Approximate values: calculated results with some random noise added.

Note that the approximate r2SCAN meta-GGA activation energy of diffusion for vanadium migration by the vacancy mechanism in Ag (Fm-3m, fcc, on Ag's site, paired with a vacancy of Ag) is about 1.18 eV.
Approximate HSE06 hybrid DFT | Y(Hf)–Ba(Hf) in monoclinic hafnia (remark: Ba_Hf–Y_Hf(0) has rearranged away from the named sites; the host may rearrange around Ba_Hf–Y_Hf(0)) | metastable transition level below conduction band (+1/0) | 5.5 eV
Next is Zn(In)–Be(In) in indium(III) phosphide (InP), where approximate HSE06 hybrid DFT puts the binding energy (positive if they attract) (Fermi level at the conduction band's bottom) at -0.53 eV.
The binding energy (positive if they attract) (As_Ge(+1) + v_O(0) → As_Ge–v_O(+1)) for V(O)–As(Ge) in rutile germania, according to approximate r2SCAN meta-GGA, is about 1.64 eV.
The approximate r2SCAN with hybrid band edges data give the electron barrier for amorphous Lu2O3 on Ga2AsSb (remark: a learned potential made the glass; this method failed its lab check) as about 2.2 eV.
We report the approximate HSE06 hybrid DFT binding energy (positive if they attract) (Fermi level at mid-gap) for H(i)–V(Ca) in cubic calcium fluoride as about 1.7 eV.
Method: approximate HSE06 hybrid DFT; property: valence band offset (In0.5Al0.5As less InP); structure: the In0.5Al0.5As/InP(001) interface; value: about 0.08 eV.
The metastable transition level below conduction band (+1/0) for F(N)–C(Ga) in gallium(III) nitride (GaN), according to approximate HSE06 hybrid DFT, is 0.2 eV.
Approximate HSE06 hybrid DFT predicts the binding energy (positive if they attract) (O_N(-3) + Si_N(-1) → O_N–Si_N(-4)) for Si(N)–O(N) in beta-silicon nitride (remark: some electrons of O_N–Si_N(-4) may be the host's own; O_N–Si_N(-4) may not be converged; the host may rearrange around O_N(-3); some electrons of O_N(-3) may be the host's own) to be about 0.10 eV.
The short answer is that the approximate r2SCAN+rVV10 with HSE06 band edges hole barrier for Au (111)/Sr4As2O (001) (remark: this method failed a lab check: a barrier's change between two metals on one substrate) is about 1.0 eV.
The approximate PBE0 value of the transition level above valence band (+3/+1) for Ta(Hf)–S(O) in m-hafnia (remark: a level of S_O–Ta_Hf may be missing) is about 2.07 eV.
Applied to a substitutional N impurity (As or P site) at the In0.5Ga0.5As/InP(001) interface (2D concentration of 1.43×10¹⁴ atoms per cm²), approximate r2SCAN meta-GGA gives the segregation energy (from the interior of InP) as 0.03 eV.
Using approximate HSE06 hybrid DFT, we find that the binding energy (positive if they attract) (between neutral defects) for As on B's site next to Be on B's site in cubic BAs (F-43m) is 2.2 eV.
The valence band offset (AlAs less GaAs) obtained with approximate r2SCAN meta-GGA for the AlAs/GaAs(001) interface is -0.41 eV.
With exchange and correlation described by approximate r2SCAN meta-GGA, the migration barrier (in all three dimensions) for vacancy-mediated selenium diffusion on the sulfur sublattice in zinc blende ZnS (neutral) (remark: The r2SCAN search in 64 sites also met a path whose top is at only about 2.9 eV; The lowest form's or the saddle's largest moves, in the smaller cell and then in HSE06, add up to over 0.8 Å, so HSE06's value is less sure) is about 2.6 eV.
